A fitted model's guesses for materials that may not exist (not calculations):

When amorphous Ge40Ga20S40 is calculated with ML-HSE06 (remark: a learned potential made the glass), the predicted energy gap excluding band tails is 1.93 eV.
When amorphous Si31Se69 is calculated with ML-HSE06 (remark: a learned potential made the glass), the predicted energy gap excluding band tails is 2.98 eV.
When amorphous Ge75Al14La11 oxynitride with 40% N is calculated with ML-r2SCAN (remark: a learned potential made the glass), the predicted bandgap with tail states is 2.75 eV.
When a-Al0.52Sr0.29Si0.19O1.45 is calculated with ML-r2SCAN (remark: a learned potential made the glass), the predicted bandgap with tail states is 4.10 eV.
When a-Ga0.04Ge0.07Se0.89 is calculated with ML-HSE06 (remark: a learned potential made the glass), the predicted energy gap excluding band tails is 2.15 eV.
We ran ML-r2SCAN+D3 on a-Ga0.17Ge0.05Se0.05S0.73 (remark: a learned potential made the glass) and found that its predicted energy gap excluding band tails is 1.70 eV.
We ran ML-HSE06 on amorphous As28Ge12Te60 (remark: a learned potential made the glass) and found that its predicted energy gap excluding band tails is 1.35 eV.
We ran ML-r2SCAN+D3 on amorphous As34Te66 (remark: a learned potential made the glass) and found that its predicted energy gap excluding band tails is 0.94 eV.